Calculated results with some random noise added

At the approximate HSE06 hybrid DFT level, P on Ge's site next to Y on Ge's site in α-quartz GeO2 (P3121) (remark: the host may rearrange around P_Ge–Y_Ge(+2)) shows an E$_{CBM}$ - E(+2/+1) of 5.07 eV.